| Compound | Method | Remark | Electron injection barrier [eV] |
|---|---|---|---|
| LaRh<sub>2</sub>/InGaP<sub>2</sub>(110) contact | ML-r2SCAN with HSE06 band edges | this method failed a lab check | 0.8 |